Task: estimate the ML-r²SCAN result for the (001) facet of MgVSiO4 (space group Imma, #74).
Answer: ionisation energy 3.72 eV

Task: estimate the ML model of the study of adsorption in HSE06+D4 (starting from r2SCAN's structures) result for the (100) facet of MgNi2In3 intermetallic (space group Fd-3m, #227).
Answer: HSE06-D4 adsorption energy of CH3 0.48 eV

Task: estimate the ML-r²SCAN result for ZrHf2Ga4 intermetallic (space group I4/mmm, #139).
Answer: bare plasma frequency ωpl 4.14 eV

Q: What does ML-r²SCAN give for the (112) facet of Ba2O(SeO4) (space group I4/mcm, #140)?
A: The ionisation energy is 4.04 eV.

Task: estimate the ML-r²SCAN result for Li6Cd3Pd4Pb2O18 (space group C2/m).
Answer: hole mass 2.84 m0

Q: What does ML-r2SCAN+D3 give for amorphous Sb19Mg16Se30S35 (remark: a learned potential made the glass)?
A: The predicted band gap Eg excluding band-tail states is 1.63 eV.

Q: What does ML-r²SCAN give for the HfRu/Si(001) interface, with Au segregated at the interface?
A: The energy per unit interface area is 0.93 J m⁻².

Task: estimate the ML model of a dielectric-dependent hybrid+SOC result for PbZr0.5Ti0.5O3/KTaO3 (substrate: BaTiO3(001)) (remark: this method failed a lab check).
Answer: VBO (PbZr0.5Ti0.5O3 − KTaO3) 1.04 eV

Q: What does ML-r²SCAN give for Bi2ZrTiO7 (space group P41)?
A: The static dielectric constant is 47.8.

Q: What does ML-r2SCAN+rVV10 with HSE06 band edges give for the tetragonal TiAl3(112)/orthorhombic AlGaN2(010) [wurtzite (10-10)] contact, fit 2 (remark: this method failed a lab check)?
A: The n-type barrier height is 1.75 eV.

Q: What does ML-r²SCAN give for the (100) surface of K2Li2Zn3S5 (space group I-4)?
A: The E_surf is 0.47 J m⁻².

Task: estimate the ML-HSE06+SOC result for In0.1875Ga0.8125As/Al0.875Ga0.125As0.3125Sb0.6875 on In0.5625Al0.4375Sb(001) (remark: this method failed a lab check).
Answer: CBO (Al0.875Ga0.125As0.3125Sb0.6875 − In0.1875Ga0.8125As) 1.14 eV

Q: What does ML-r²SCAN give for rubidium vanadium silicide (Rb2V2Si) (space group I-4m2, #119)?
A: The predicted band gap is 0.00 eV.

Q: What does ML-r²SCAN give for Lu6HfZr4VTe14 (space group P4/n, #85)?
A: The predicted band gap is 0.00 eV.

Task: estimate the ML-r²SCAN result for SrCa2AlN3 (space group P21/c).
Answer: hole mass 3.12 m0

Q: What does ML-r2SCAN+rVV10 give for Sr2(CN2)Cl2 (space group C2/m)?
A: The ΔHf is -1.87 eV per atom.

Task: estimate the ML-r2SCAN with HSE06 band edges result for the Er5Ga3/AlN(0001) interface (remark: this method failed a lab check; 4f levels left out).
Answer: n-type barrier height 2.31 eV

Task: estimate the ML-r²SCAN result for a neutral iridium vacancy (VIr) in LuIr7 intermetallic (space group Fm-3m, #225) (Ir-rich limit).
Answer: ΔEf 1.51 eV

Q: What does ML-r²SCAN give for a-SiO2/a-HfO2 (oxide layer: 50% Li + 50% Mg) (remark: a learned potential made the glass; this method failed a lab check; the HfO2 is largely crystalline)?
A: The ΔVth is -0.658 V.

Q: What does ML-r2SCAN+rVV10 give for monoclinic MoO2(100) on W2Si(101) (I4/mcm), fit 2 (remark: this method failed a lab check)?
A: The work of separation is 2.58 J m⁻².

Q: What does ML-r2SCAN+rVV10 give for Ba4Sb2Se5S (space group R3m, #160)?
A: The ΔHf is -1.67 eV per atom.

Task: estimate the ML model of a dielectric-dependent hybrid+SOC result for BaZr0.25Ge0.75O3/PbHf0.25Ti0.75O3 on CaTiO3(001) (remark: this method failed a lab check).
Answer: CBO (PbHf0.25Ti0.75O3 − BaZr0.25Ge0.75O3) -0.52 eV

Task: estimate the ML-r²SCAN result for CsRbMg2Tl2Sn2O8 (space group P-1, #2).
Answer: electronic dielectric constant 3.51

Q: What does ML-r²SCAN give for NaNiMoO4F (space group C2/c, #15)?
A: The predicted band gap is 2.56 eV.

Q: What does ML-r²SCAN give for Rb2SrAlGaS7 (space group R32, #155)?
A: The modulus of rigidity is 11.1 GPa.

Task: estimate the ML-r2SCAN+rVV10 result for the TiAl(101)/PtCoO2(11−20) (delafossite type) interface (remark: this method failed a lab check).
Answer: work of separation 4.18 J m⁻²

Task: estimate the ML-r2SCAN+rVV10 with HSE06 band edges result for an orthorhombic BaMgF4(010)/cubic CaO(100) heterostructure.
Answer: VBO (BaMgF4 − CaO) -4.52 eV

Task: estimate the ML-HSE result for NaAlO2 (sodium aluminate) (space group P6_3/mmc, #194).
Answer: predicted band gap 6.75 eV

Q: What does ML-r2SCAN+rVV10 give for the (112) facet of Sr10MnAs3O3 (space group I4mm, #107)?
A: The E_surf is 0.70 J m⁻².

Q: What does ML-r2SCAN+U give for BaRh2(SeO3)4 (space group P2/c, #13)?
A: The predicted band gap is 1.95 eV.

Task: estimate the ML-r2SCAN+rVV10 result for FrHgSb (space group F-43m).
Answer: ΔHf -0.32 eV per atom

Q: What does ML-HSE give for amorphous Tb53Se30La17 oxide (remark: a learned potential made the glass)?
A: The predicted band gap Eg including band-tail states is 4.54 eV.